# Approximate values from a learned model (not first-principles results)

the Ta-Ni compound TaNi2 in P6422 was studied in ML-r²SCAN, where its interband ε2 (0.5 eV) equals 51.
Within ML-r²SCAN, Ba2GeSb7 in P-4m2 is found to have an interband ε2 (0.5 eV) of 42.1.
Within ML-r²SCAN, the Zr-Ga-Au-Zn compound Zr3Ga2AuZn3 in P-62m is found to have an interband ε2 (0.5 eV) of 37.4.
the beryllium yttrium selenide BeY6Se5 in C2/m was studied in ML-r²SCAN, where its interband ε2 (0.5 eV) equals 24.8.
Within ML-r²SCAN, the Ti-Pt-Au-In compound Ti2PtAuIn2 in P-6m2 is found to have an interband ε2 (0.5 eV) of 38.9.
the magnesium cobalt nickel antimonide MgCoNiSb in F-43m was studied in ML-r²SCAN, where its interband ε2 (0.5 eV) equals 9.2.
Within ML-r²SCAN, Sr2Al18PdRh8Au4 in P-6m2 is found to have an interband ε2 (0.5 eV) of 86.
Within ML-r²SCAN, SrZr6Ga2Ni8Pt3 in Immm is found to have an interband ε2 (0.5 eV) of 67.
Within ML-r²SCAN, the Zr-Al-Ni-Sn compound ZrAl3NiSn2 in P-1 is found to have an interband ε2 (0.5 eV) of 51.
Within ML-r²SCAN, the Y-Pd-Ga compound Y4Pd3Ga in Pmm2 is found to have an interband ε2 (0.5 eV) of 69.
the La-Ru-Ag compound La6Ru2Ag in Immm was studied in ML-r²SCAN, where its interband ε2 (0.5 eV) equals 87.
the yttrium nickel zinc arsenide Y2Ni4ZnAs3 in P-4m2 was studied in ML-r²SCAN, where its interband ε2 (0.5 eV) equals 56.